Output of a DFT surrogate (not simulated directly).

ML-HSE06 + SOC run on Ge₀.₁₂₅Si₀.₈₇₅–Ge heterointerface, pseudomorphic on Si₀.₂₈₁₂₅Ge₀.₇₁₈₇₅(110) (remark: this method failed a lab check) finished: conduction band offset Ec(Ge) − Ec(Si₀.₈₇₅Ge₀.₁₂₅) = 0.38 eV